Machine-learning estimates, not calculations

At the surrogate HSE06 hybrid DFT level, the Si-S pair (Si_Ga–S_O) in InGaZnO4 in P2/m, No. 10 (an ordered alloy) (remark: shallow levels aren't counted) shows a (3+/+) thermodynamic transition level above the valence band edge of 0.7 eV.